Crystal & Symmetry & System & Method & Result \\
\hline
FeCo & #65 & (010) face & ML-RPBE & adsorption energy of OH by RPBE -0.36 eV \\
Ba$_2$Ag & #139 & (301) face & an ML model of the study of adsorption in HSE06+D4 (starting from r2SCAN's structures) & adsorption energy of H by HSE06+D4 -0.64 eV \\
NaSc₃S₄(10-10) surface & P6₃mc & - & ML-r2SCAN & adsorption energy of CO by r2SCAN -1.24 eV \\
HfNbC$_2$ & #166 & (11$\bar{2}$0) face & ML-RPBE & adsorption energy of OOH by RPBE 2.36 eV \\
MgHg2Se3 & Cc & (010) surface & an ML model of the study of adsorption in HSE06 (starting from r2SCAN+rVV10's structures) & adsorption energy of S by HSE06 0.74 eV \\
PrHgAs$_2$ & #129 & (101) face & ML-r2SCAN & adsorption energy of CO by r2SCAN -0.59 eV \\
Zn$_3$Se$_3$Ir & #176 & (30$\bar{3}$1) face & ML-r2SCAN & adsorption energy of H by r2SCAN -0.46 eV \\
HfNbAl12In12 & P42/mmc & (101) surface & ML-RPBE & adsorption energy of H by RPBE -0.14 eV \\
Fe$_9$AgAu$_2$ & #163 & (0001) face & an ML model of the study of adsorption in HSE06 (starting from r2SCAN's structures) & adsorption energy of O by HSE06 1.52 eV \\
Sc$_3$GaPd$_8$ & #180 & (11$\bar{2}$2) face & ML-r2SCAN & adsorption energy of OH by r2SCAN -1.71 eV \\
YbEuAl$_2$Ge$_2$B$_6$ & #166 & (02$\bar{2}$1) face & ML-r2SCAN & adsorption energy of H by r2SCAN -0.88 eV \\
LaVGe$_4$ & #38 & (001) face & an ML model of the study of adsorption in HSE06+D4 (starting from r2SCAN's structures) & adsorption energy of H by HSE06+D4 -0.25 eV \\